# Output of a DFT surrogate for known or invented materials

Calculations on the TaPt2/CdS (10-10) metal-semiconductor junction with ML-DFT-r2SCAN yield a specific interface energy γi of 1.25 J/m^2.
Calculations on the (311) RuGe3O8 surface in Cmmm with ML-DFT-r2SCAN yield an E_vac − E_VBM of 6.54 eV.